Formula & Space group & Method & Longitudinal d_max [pC/N] \\
\hline
Ge4Se3Te & Pm, #6 & ML-r²SCAN+rVV10 and r²SCAN & 32.6 \\
BaAl2SiO3N2 & P212121, #19 & ML-r2SCAN meta-GGA & 0.9 \\
CaSnAs2 & I-42d, #122 & ML-r2SCAN meta-GGA & 40.1 \\
CsBa2US5 & P1, #1 & ML-r²SCAN+rVV10 and r²SCAN & 7.7 \\
Al10Si2O19 & Pm & ML-r2SCAN meta-GGA & 3.3 \\
K3Cr(O2)4 & I-42m & ML-r²SCAN+U and HSE06 & 9.0 \\
Ba2GeTiN4 & P4mm, #99 & ML-r2SCAN meta-GGA & 11.1 \\
Mg4O3S & P-4m2, #115 & ML-r²SCAN+rVV10 and r²SCAN & 8.0 \\
Ba4OBr6 & P63mc, #186 & ML-r²SCAN+rVV10 and r²SCAN & 9.4 \\
ZnAl2SeTe3 & P1, #1 & ML-r2SCAN meta-GGA & 1.5 \\
Tb3CuSiS7 & P63, #173 & ML-r2SCAN meta-GGA & 27.0 \\
Cd2SnGeP4 & I-4 & ML-r2SCAN meta-GGA & 1.0 \\
SnCoAs2O7 & P1, #1 & ML-r²SCAN+U and HSE06 & 8.7 \\
K15Na12Ag3Sb8P2 & Pca21, #29 & ML-r2SCAN meta-GGA & 3.9 \\
SiAs2Se7 & P1, #1 & ML-r2SCAN meta-GGA & 10.1 \\
LiB6Sn & Amm2 & ML-r2SCAN meta-GGA & 1.9 \\